# ML estimates for real and hypothetical materials

hafnium silicon yttrium scandium oxynitride glass (Hf0.41Si0.34Y0.16Sc0.09O0.594N0.854) by ML-r²SCAN+rVV10 (remark: a learned potential made the glass) → Young's modulus (Y) 149 GPa
non-crystalline Ni0.63Fe0.22Cu0.15 by ML-r2SCAN (remark: a learned potential made the glass) → energy of formation 0.09 eV/atom
CaGa2Bi (space group P4/mmm) by ML-r2SCAN → intraband plasma frequency 6.82 eV
cubic hafnium pyrovanadate (space group Pa-3), F on the O site by ML-HSE06 (remark: further charges may be stable) → donor level (+1/0) above Ev 3.02 eV
C4H6Cl2CuN2O2 (space group Pc) by ML-r²SCAN+rVV10 → hole effective mass 9.5 m0
Sb0.45Ta0.45As0.1 glass by ML-r²SCAN+rVV10 (remark: a learned potential made the glass) → energy of formation -0.01 eV/atom
Se0.62Sb0.2As0.18 glass by ML-r²SCAN+rVV10 (remark: a learned potential made the glass) → energy of formation -0.09 eV/atom
LaAl0.5Sc0.5O3/CaSnO3 on Ba0.5Pb0.5Zr0.5Ge0.5O3(001) by an ML model of a dielectric-dependent hybrid + SOC (remark: this method failed a lab check) → conduction band step from LaAl0.5Sc0.5O3 to CaSnO3 -2.38 eV
Cu2O(CrO4) (space group P-1) by ML-r²SCAN and HSE06 → ion-clamped dielectric constant 4.86
Mg3Zr16Sn9Pd3 (10-10) (space group P63/mcm) by ML-RPBE → CO adsorption energy (RPBE) -2.15 eV
Be5Al6O14 (space group P21) by ML-r2SCAN → hole effective mass 5.7 m0
Sc7Ni2Pa2 (space group Imm2) by ML-r2SCAN → enthalpy of formation -0.13 eV/atom
Sr3Y4GaSn3As3 (space group Fmm2) by ML-r²SCAN+rVV10 → enthalpy of formation -1.13 eV/atom
Pm-3m TmTl(100) on P63/mmc Mo2GaC(0001) by ML-r²SCAN+rVV10 (remark: this method failed a lab check) → work of separation W_sep 3.89 J m⁻²
Ti4CSc3 (space group Pm-3m) by ML-r2SCAN (remark: without LO-TO splitting) → highest Γ-point phonon frequency 457 1/cm
Rb2FeNp3O12 (space group C2/m) by ML-HSE06 → estimated Eg 2.46 eV